# Learned estimates of DFT results for materials that may not exist (not first-principles results)

crystal  symmetry  system  theory  remark  CBM depth below vacuum [eV]
FrCsCa2Eu2Br10  P1  (010) surface, from the bulk band edges  ML-HSE06  -  1.6
BaSr3Ti4O12  Pm, #6  (010) slab, from the bulk band edges  ML-HSE06  -  3.2
bismuth orthoborate  R-3c, #167  (01-12) slab, from the bulk band edges  ML-r²SCAN+U  -  2.9
zirconia  Pbca, #61  (121) slab, from the bulk band edges  ML-HSE06  -  2.7
rubidium tetrachlorozincate  P2_1/c, #14  (001) slab, from the bulk band edges  ML-HSE06  -  1.1
BaYAgPo3  Cmcm, #63  (010) slab, from the bulk band edges  ML-r²SCAN+rVV10  -  2.1
BaSm2PdO5  Immm, #71  (013) slab, from the bulk band edges  ML-r²SCAN+U  4f levels left out  2.0
As2O5  Pnma  (010) surface, from the bulk band edges  ML-r²SCAN  -  7.1
Ag2Sb2O7  C2/m, #12  (131) slab, from the bulk band edges  ML-r²SCAN  -  6.5
calcium monofluorophosphate  P2_1/c, #14  (010) slab, from the bulk band edges  ML-HSE06  -  1.1
gallium oxide  R-3c, #167  (10-11) slab, from the bulk band edges  ML-r²SCAN+U  -  4.8
Cs3InSe4  I-42m  (101) surface, from the bulk band edges  ML-r²SCAN  -  2.3
LaNiBi  F-43m, #216  (110) slab, from the bulk band edges  ML-HSE06  -  2.9
La2NiO3F2  Cccm, #66  (110) slab, from the bulk band edges  ML-HSE06  -  0.7
Ca2MgAl2Ge3O12  P-1, #2  (1-11) slab, from the bulk band edges  ML-HSE06  -  2.7
Ca2Cu2ZrS5  C2/m, #12  (001) slab, from the bulk band edges  ML-r²SCAN  -  4.8